Calculated results with some random noise added

Calculations on a complex of a substitutional silver impurity at the zinc site and a substitutional sodium impurity at the zinc site in ZnO with approximate hybrid DFT (HSE06) yield a (2-/1-) level's depth below the conduction band minimum of 0.6 eV.
Calculations on a complex of a substitutional fluorine impurity at the oxygen site and a substitutional nitrogen impurity at the oxygen site in orthorhombic HfO2 in Pca21, #29 with approximate hybrid DFT (HSE06) yield a pair binding energy for F_O^1- + N_O^1- -> (F_O–N_O)^2- (positive = bound) of -0.22 eV.
Calculations on a complex of a substitutional zirconium impurity at the indium site and a fluorine interstitial in bixbyite In2O3 with approximate hybrid DFT (HSE06) (remark: F_i can rearrange into a lower defect) yield a pair binding energy for Zr_In^1+ + F_i^0 -> (Zr_In–F_i)^1+ (positive = bound) of 0.72 eV.
Calculations on Ge on Zr's site next to Ta on Zr's site in monoclinic ZrO2 in P21/c with approximate hybrid DFT (HSE06) yield a pair binding energy for Ge_Zr^1+ + Ta_Zr^1+ -> (Ge_Zr–Ta_Zr)^2+ (positive = bound) of -0.43 eV.
Calculations on a complex of a substitutional nitrogen impurity at the oxygen site and an aluminum monovacancy in theta-Al2O3 in C2/m, #12 with approximate hybrid DFT (HSE06) (remark: N_O–v_Al(+2) can rearrange into a lower defect; N_O–v_Al can rearrange into a lower defect; the host may rearrange around v_Al(+1)) yield a pair binding energy for N_O^1+ + V_Al^1+ -> (N_O–V_Al)^2+ (positive = bound) of 5.11 eV.
Calculations on diffusion of interstitial bromine in zircon-type HfSiO4 (q=-1) with approximate hybrid DFT (HSE06) (remark: In r2SCAN a form with the displaced host atom further from the guest, or the host further rearranged, lies up to 1.1 eV below the lowest compact form) yield a barrier to migration in the [0 0 1] direction of 0.65 eV.
With approximate hybrid DFT (HSE06), we obtain for a complex of a substitutional sodium impurity at the magnesium site and an oxygen monovacancy in MgO a pair binding energy for Fermi level in the middle of the gap (positive = bound) of 0.56 eV.
With approximate hybrid DFT (HSE06), we obtain for a complex of a substitutional chlorine impurity at the oxygen site and a substitutional zinc impurity at the gallium site in monoclinic Ga2O3 a (1+/2+) level relative to the valence band maximum of 0.42 eV.
With approximate hybrid DFT (HSE06), we obtain for a complex of a substitutional tantalum impurity at the tungsten site and a sulfur monovacancy in 2H-WS2 a pair binding energy for Ta_W^1- + V_S^0 -> (Ta_W–V_S)^1- (positive = bound) of 0.23 eV.
Calculations on vacancy-assisted diffusion of substitutional carbon on oxygen sites in bixbyite Y2O3 (q=0) with approximate DFT (r2SCAN) yield a migration barrier for 3D percolation of 2.44 eV.
Calculations on Mg on Ga's site next to a vacancy of As in zinc-blende GaAs in F-43m with approximate hybrid DFT (HSE06) yield a (0/2+) level relative to the valence band maximum of -0.08 eV.
With approximate hybrid DFT (HSE06), we obtain for La on Ca's site next to a vacancy of Ca in CaF2 in Fm-3m (remark: the host may rearrange around La_Ca(-2); some electrons of La_Ca(-2) may be the host's own; a lower state of La_Ca(-2) may be missing) a pair binding energy for Fermi level at the conduction band minimum (positive = bound) of -0.26 eV.
With approximate hybrid DFT (HSE06), we obtain for a complex of indium on a lattice site and zinc on a lattice site in Si a (1-/0) level's depth below the conduction band minimum of 0.57 eV.
Calculations on a complex of a substitutional nitrogen impurity at the carbon site and a carbon monovacancy in 3C-SiC in F-43m, #216 with approximate hybrid DFT (HSE06) yield a pair binding energy for N_C^1+ + V_C^2+ -> (N_C–V_C)^3+ (positive = bound) of -0.84 eV.
Calculations on a complex of a substitutional titanium impurity at the silicon site and a nitrogen monovacancy in beta-Si3N4 in P63/m, #176 with approximate hybrid DFT (HSE06) yield a (3-/2-) level relative to the valence band maximum of 5.99 eV.
Calculations on diffusion of interstitial phosphorus in wurtzite BeO (q=+5) with approximate DFT (r2SCAN) (remark: In r2SCAN another form that isn't compact lies up to 0.1 eV below the one that the barrier counts from) yield an energy barrier for migration within the (0 0 1) plane of 3.57 eV.
Calculations on a complex of a substitutional yttrium impurity at the lanthanum site and a hydrogen interstitial in A-La2O3 with approximate hybrid DFT (HSE06) yield a (1-/1+) level relative to the valence band maximum of 3.51 eV.
Calculations on a complex of a substitutional zinc impurity at the indium site and an indium monovacancy in InP with approximate hybrid DFT (HSE06) (remark: Zn_In–v_In(0) can rearrange into a lower defect; the host may rearrange around Zn_In–v_In(0); Zn_In–v_In can rearrange into a lower defect; v_In(0) can rearrange into a lower defect; the host may rearrange around v_In(0); v_In can rearrange into a lower defect) yield a pair binding energy for Zn_In^1- + V_In^0 + h⁺ -> (Zn_In–V_In)^0 (positive = bound) of 1.71 eV.
Calculations on Mg on Si's site next to Mg on Si's site in α-quartz SiO2 in P3221 with approximate hybrid DFT (HSE06) (remark: Mg_Si–Mg_Si can rearrange into a lower defect) yield a pair binding energy for Mg_Si^1- + Mg_Si^1- -> (Mg_Si–Mg_Si)^2- (positive = bound) of 1.17 eV.
With approximate hybrid DFT (HSE06), we obtain for a complex of a substitutional boron impurity at the gallium site and the gallium self-interstitial in GaN a pair binding energy for B_Ga^0 + Ga_i^1+ -> (B_Ga–Ga_i)^1+ (positive = bound) of 3.45 eV.
With approximate hybrid DFT (HSE06), we obtain for a complex of a substitutional aluminum impurity at the hafnium site and a substitutional lanthanum impurity at the zirconium site in monoclinic ordered Hf0.5Zr0.5O2 in Pc, #7 (ordered arrangement of the alloy atoms) (remark: Al_Hf–La_Zr can rearrange into a lower defect) a pair binding energy for Fermi level at the conduction band minimum (positive = bound) of -0.17 eV.
Calculations on O on N's site next to a vacancy of Al in wurtzite AlN in P63mc with approximate hybrid DFT (HSE06) yield a (0/1+) level relative to the valence band maximum of 1.5 eV.
Calculations on N on Te's site next to a vacancy of Zn in ZnTe in F-43m with approximate hybrid DFT (HSE06) (remark: N_Te–v_Zn can rearrange into a lower defect) yield a pair binding energy for N_Te^1- + V_Zn^0 -> (N_Te–V_Zn)^1- (positive = bound) of -0.05 eV.
With approximate hybrid DFT (HSE06), we obtain for N on O's site next to Si on Ga's site in InGaZnO4 in P2/m (an ordered alloy) a pair binding energy for N_O^1+ + Si_Ga^1+ -> (N_O–Si_Ga)^2+ (positive = bound) of -0.25 eV.